# Values estimated by a neural network

ML-HSEsol predicts that Cu4MnN3 in Amm2, #38 has a ΔH_f of 0.13 eV per atom.